Approximate values from a learned model (not simulated directly):

## Al2O3-SiO2-Ta2O5 glass (32.3 mol% Al2O3 and 21.5 mol% Ta2O5, balance SiO2)
ML-HSE06 results
remark: a learned potential made the glass
predicted gap with tail states: 4.96 eV

## Sc2O3/La2O3-doped SiO2 glass (12.9 mol% Sc2O3 and 4.1 mol% La2O3)
ML-HSE06 results
remark: a learned potential made the glass
predicted gap with tail states: 5.72 eV

## amorphous As15Ga17Se55S13
ML-HSE06 results
remark: a learned potential made the glass
predicted gap without tail states: 2.03 eV

## Al0.53Si0.47OxNy glass (N/(N+O) = 0.29)
ML-HSE06 results
remark: a learned potential made the glass
predicted gap with tail states: 4.43 eV

## amorphous As oxynitride with 35% N
ML-r²SCAN results
remark: a learned potential made the glass
predicted gap with tail states: 2.34 eV

## amorphous Ge92La8 oxynitride with 27% N
ML-r²SCAN results
remark: a learned potential made the glass
predicted gap with tail states: 2.67 eV

## SiO2-La2O3-Sc2O3 glass (14 mol% La2O3 and 13.4 mol% Sc2O3, balance SiO2)
ML-HSE06 results
remark: a learned potential made the glass
predicted gap with tail states: 5.75 eV

## As46Se54 glass
ML-HSE06 results
remark: a learned potential made the glass
predicted gap without tail states: 2.14 eV

## amorphous Si50Ti50 oxynitride with 18% N
ML-r²SCAN results
remark: a learned potential made the glass
predicted gap with tail states: 2.18 eV

## Ge57Se33Te10 glass
ML-HSE06 results
remark: a learned potential made the glass
predicted gap without tail states: 1.52 eV

## amorphous Sb12Si7Se70S11
ML-HSE06 results
remark: a learned potential made the glass
predicted gap without tail states: 1.97 eV

## As49Ge19S32 glass
ML-r2SCAN+D3 results
remark: a learned potential made the glass
predicted gap without tail states: 1.53 eV

## Si0.77Ta0.23OxNy glass (N/(N+O) = 0.27)
ML-r²SCAN results
remark: a learned potential made the glass
predicted gap with tail states: 2.47 eV

## TiO2-Ta2O5-SiO2 glass (22 mol% Ta2O5 and 17.1 mol% SiO2, balance TiO2)
ML-HSE06 results
remark: a learned potential made the glass
predicted gap with tail states: 4.20 eV

## amorphous Si57Mg29V14 oxynitride with 23% N
ML-HSE06 results
remark: a learned potential made the glass
predicted gap with tail states: 3.55 eV

## Ge10Sb7Te83 glass
ML-r2SCAN+D3 results
remark: a learned potential made the glass
predicted gap without tail states: 0.88 eV

## amorphous As31Ge8Se61
ML-r2SCAN+D3 results
remark: a learned potential made the glass
predicted gap without tail states: 1.76 eV

## As27Ga3Ge23S42Te5 glass
ML-HSE06 results
remark: a learned potential made the glass
predicted gap without tail states: 2.10 eV

## Ge12Sb52Se36 glass
ML-HSE06 results
remark: a learned potential made the glass
predicted gap without tail states: 1.36 eV

## Se59Si30Te11 glass
ML-r2SCAN+D3 results
remark: a learned potential made the glass
predicted gap without tail states: 2.07 eV

## amorphous Sb15Al5Se62Te18
ML-r2SCAN+D3 results
remark: a learned potential made the glass
predicted gap without tail states: 1.07 eV

## As22Ga15S21Te42 glass
ML-HSE06 results
remark: a learned potential made the glass
predicted gap without tail states: 1.54 eV

## amorphous Ga62Sb8Se30
ML-HSE06 results
remark: a learned potential made the glass
predicted gap without tail states: 1.83 eV

## Si0.7Ti0.3O2 glass
ML-r²SCAN results
remark: a learned potential made the glass
predicted gap with tail states: 3.52 eV

## Ge25Sb26Te49 glass
ML-r2SCAN+D3 results
remark: a learned potential made the glass
predicted gap without tail states: 0.94 eV

## Al2O3/MgO/La2O3-doped SiO2 glass (11.9 mol% Al2O3, 10.2 mol% MgO and 1.7 mol% La2O3)
ML-r²SCAN results
remark: a learned potential made the glass
predicted gap with tail states: 4.45 eV

## Si0.64Mg0.36OxNy glass (N/(N+O) = 0.28)
ML-HSE06 results
remark: a learned potential made the glass
predicted gap with tail states: 4.37 eV

## Si0.55Al0.37Sc0.08OxNy glass (N/(N+O) = 0.37)
ML-r²SCAN results
remark: a learned potential made the glass
predicted gap with tail states: 3.10 eV

## Ge32S5Te63 glass
ML-r2SCAN+D3 results
remark: a learned potential made the glass
predicted gap without tail states: 0.95 eV

## Si0.53Mg0.26Ta0.21OxNy glass (N/(N+O) = 0.14)
ML-HSE06 results
remark: a learned potential made the glass
predicted gap with tail states: 4.19 eV

## Si0.6Al0.4OxNy glass (N/(N+O) = 0.21)
ML-HSE06 results
remark: a learned potential made the glass
predicted gap with tail states: 4.75 eV

## Ga0.53Al0.47O1.5 glass
ML-HSE06 results
remark: a learned potential made the glass
predicted gap with tail states: 4.50 eV